Predictions of a model fitted to DFT for possibly hypothetical materials (not calculations):

Hf$_7$Sc$_2$Nb$_3$Ir$_2$ (space group #187) by ML-r2SCAN => shear modulus 44.0 GPa
BaZrUO6 (space group P-31c), O migration by the vacancy mechanism, charge: -2, path: the easiest by ML-HSE06 on a learned potential's paths => migration barrier 0.78 eV